Predictions of a model fitted to DFT for possibly hypothetical materials:

La3TaO7 (Cmcm), Ba_La center by ML-r2SCAN, against HSE06's band edges -> energy separation between the deepest defect level and the nearest band edge 0.9 eV
MgTc2PtO6 (Cmmm) by ML-r2SCAN -> reflectance at the dip 22 %
Rb2La2PuS6 (C2/m) by ML-r2SCAN+rVV10 shifted to the HSE06 gap -> E_onset (direct absorption, α = 10/μm) 3.0 eV
HfSc2Ni2AuZn3 (Amm2) by ML-r2SCAN -> interband imaginary permittivity ε″ at 1 eV 30
F-43m LiZnN(110) on Pm-3m Mg3NF3(100) by ML-r2SCAN+rVV10 -> potential step due to the interface dipole 0.5 eV
KRaUO4 (I4mm) by ML-r2SCAN+U -> E-modulus 96 GPa
Cs2SnIBr5 (I4mm) by ML-r2SCAN+rVV10 -> E-modulus 20 GPa
CdH10C8O12 (P-1) by ML-r2SCAN shifted to the HSE06 gap -> refractive index at 589 nm for light polarized along c 1.7
CoMnS3 (P6322) by ML-r2SCAN+rVV10 -> largest local moment 3.3 μ_B
Pb(111) on N-ended TaN(10−12) (tungsten carbide structure) by ML-r2SCAN+rVV10 (remark: this method failed a lab check) -> work of adhesion Wad (at most 2γ_metal) 0.9 J m-2
Ba2ZrO4 (I4/mmm), (110) surface by ML-r2SCAN -> predicted band gap at the surface 3.5 eV
C9H14O4S (P-1) by ML-r2SCAN+rVV10 shifted to the HSE06 gap -> n at 589 nm 1.7
Li2(H6TeO6)(MoO4) (C2/c) by ML-r2SCAN -> cohesion energy calculated with SO coupling 4.1 eV atom⁻¹
Ni15InGaSi7O32 (Cm) by ML-r2SCAN+U -> E-modulus 236 GPa
SmBe (Pm-3m) by ML-r2SCAN -> elastic tensor component C44 44 GPa
RbK3Mg2Sn2 (Pm) by ML-r2SCAN -> E(VB) − E(VB−1) 0.29 eV
FrInThCl6 (P-31c) by ML-r2SCAN+rVV10 -> mh* (DOS) 10 m_e
Ac3ONS2 (C2/m), P_S center by ML-HSE06 (remark: further charges may be stable) -> transition level ε(−1/0) measured down from the CBM 1.7 eV
Mg2RhSc4 (I4/mmm) by ML-r2SCAN -> ρλ product along the best axis 18 ×10⁻¹⁶ Ω m²
Ti7Al6Zn2Ga8Ir10 (P4/mmm) by ML-r2SCAN -> ωp,max 2.5 eV
LaCu2In2 (I4/mmm) by ML-r2SCAN -> interband imaginary permittivity ε″ at 0.5 eV 45
Lu2Ag2Au (Amm2) by ML-r2SCAN -> ωp,max 4.9 eV
ScIn3Pd2 (P6/mmm) by ML-r2SCAN -> elastic tensor component C12 75 GPa
Sc5Bi4Se (I4/m) by ML-r2SCAN+rVV10 -> opaque-surface solar absorptance α_sol 57 %
La2Y4BiTe3As2 (P3m1) by ML-r2SCAN+rVV10 -> ρλ product along the best axis 26 ×10⁻¹⁶ Ω m²
Y4Sb3As (Cmmm) by ML-r2SCAN -> ωp,max 2.1 eV
La18Al10Zn3Ga5 (I-42m) by ML-r2SCAN -> interband imaginary permittivity ε″ at 1 eV 43
Li4Sc3TaTiSb5 (P-43m) by ML-r2SCAN -> reflectivity at 633 nm 39 %
Ba2Ca2GeF10 (C2/m) by ML-r2SCAN+U shifted to the HSE06 gap -> reciprocal dispersive power 48
HfZr2Zn3 (P4/mmm) by ML-r2SCAN -> Debye velocity 2.8 km s⁻¹
SrFeCr2O8 (P-3m1) by ML-r2SCAN+U shifted to the HSE06 gap -> refractive index at 589 nm for light polarized along c 2.0
BaPtSi (P213) by ML-r2SCAN -> average imaginary part of the interband relative permittivity (800–2500 nm) 20